Estimates, from a fitted model

# ML-estimated band-gap energy [electron-volts]; ML-estimated Debye temperature [K]; ML-estimated melting point [kelvins]; ML-estimated rigidity modulus [gigapascals]; ML-estimated energy of formation [eV/at.]
Y3CuTlSe7 (space group P63): 1.38 220 1371 26.4 -1.45
Nd2Ta2Cl2O7: 3.95 360 1860 55 -3.31
PrIn3Se1.2S4.8: 1.18 250 1290 27.0 -1.16
CsTaMoO6: 3.25 300 1522 39.5 -2.51
CuInS0.26Se1.74: 0.99 230 1178 22.3 -0.52
Li2In3CuS6: 2.06 290 1214 22.9 -0.92
RbAg4S0.03Se2.97: 0.91 150 998 11.6 -0.41
Cu2HgSnSSe3: 0.68 210 991 20.8 -0.34
Te2Ag2Mo2O11: 3.12 250 907 20.8 -1.37
CsTi0.2W1.8O6: 3.28 290 1298 38.6 -2.34
Na2MnSi2Se6 (space group I4/mcm): 2.32 200 914 11.4 -0.86
Cs2Sn0.94In0.06I5.95 (space group Fm-3m): 1.23 97 724 5.1 -1.07
Zn0.997Bi0.003O: 3.24 420 2184 44.3 -1.81
Ge0.96Si0.04: 0.76 370 994 50.0 -0.03
Sn0.02Pb0.98Se: 0.18 170 1325 26.3 -0.50
Na2Al2GeSe6: 2.75 200 929 11.3 -0.98